Rough figures, taken from calculations and perturbed at random

Crystal	Space group	Case	Method	Remark	Result
bulk 2H-WS2	P63/mmc	interstitial Zn diffusion, neutral	approximate DFT-HSE06	-	ΔEm for migration in the (0 0 1) plane 1.31 eV
InP	-	interstitial N diffusion, +1 charge state, unpaired electrons: 2	approximate DFT-r2SCAN	If the spin changes on the way, to 0 unpaired electrons, the barrier in r2SCAN could be as low as 1.08 eV; If the spin changes on the way, to 0 unpaired electrons, the barrier in HSE06 could be as low as 1.18 eV	3D migration energy barrier Em 0.95 eV
GaSb	-	interstitial vanadium diffusion, +2 charge state, unpaired electrons: 3	approximate DFT-r2SCAN	-	3D migration energy barrier Em 1.51 eV
4H-SiC	P63mc	interstitial Ru diffusion, neutral	approximate DFT-HSE06	-	ΔEm for migration in the (0 0 1) plane 1.34 eV
SiO2	P3221	Ag migration by the interstitial mechanism, α-quartz, charge +1	approximate DFT-r2SCAN	-	migration barrier Em in the [0 0 1] direction 0.23 eV
GaP	F-43m	Se migration by the vacancy mechanism, zinc-blende, on P's site, paired with a vacancy of P, charge -2	approximate DFT-r2SCAN	-	3D migration energy barrier Em 3.31 eV
ZnTe	-	interstitial Zr diffusion, +2 charge state, unpaired electrons: 2	approximate DFT-r2SCAN	The search reached its limit of time before it had tried every likely hop, so a lower path is likelier than usual; If the spin changes on the way, to 0 unpaired electrons, the barrier in r2SCAN could be as low as 1.25 eV	3D migration energy barrier Em 1.63 eV
fluorite-type CaF2	Fm-3m	interstitial As diffusion, +3 charge state	approximate DFT-r2SCAN	3 of the search's elastic bands or relaxations gave no result, which could hide a lower path; r2SCAN's barrier changed by -0.37 eV from the smaller supercell to the larger, so it may not be converged in the cell's size; The lowest form's or the saddle's largest moves, in the smaller cell and then in HSE06, add up to over 0.8 Å, so HSE06's value is less sure	3D migration energy barrier Em 2.78 eV
bixbyite Sc2O3	Ia-3	interstitial Zn diffusion, +2 charge state	approximate DFT-r2SCAN	-	3D migration energy barrier Em 0.9 eV
BN	F-43m	Ca migration by the vacancy mechanism, zinc-blende, on B's site, paired with a vacancy of B, charge -4	approximate DFT-r2SCAN	-	3D migration energy barrier Em 4.31 eV
β-Si3N4	P63/m	interstitial Cr diffusion, +1 charge state, unpaired electrons: 5	approximate DFT-r2SCAN	-	migration barrier Em in the [0 0 1] direction 0.1 eV
WSe2	P63/mmc	Br migration by the interstitial mechanism, bulk 2H, charge -1	approximate DFT-r2SCAN	r2SCAN's barrier changed by -0.36 eV from the smaller supercell to the larger, so it may not be converged in the cell's size	ΔEm for migration in the (0 0 1) plane 1.54 eV
fluorite-type CoSi2	Fm-3m	Co-vacancy-assisted migration of Co-site Pd	approximate DFT-r2SCAN	-	3D migration energy barrier Em 2.15 eV
ZnSe	-	interstitial In diffusion, +3 charge state	approximate DFT-r2SCAN	-	3D migration energy barrier Em 1.39 eV
corundum Al2O3	R-3c	Al-vacancy-assisted migration of Al-site Fe, -3 charge state, unpaired electrons: 5	approximate DFT-r2SCAN	1 of the search's elastic bands or relaxations gave no result, which could hide a lower path	3D migration energy barrier Em 2.17 eV
MgO	Fm-3m	In migration by the interstitial mechanism, rock-salt, charge +3	approximate DFT-r2SCAN	In r2SCAN a form with the displaced host atom further from the guest, or the host further rearranged, lies up to 0.9 eV below the lowest compact form	3D migration energy barrier Em 1.49 eV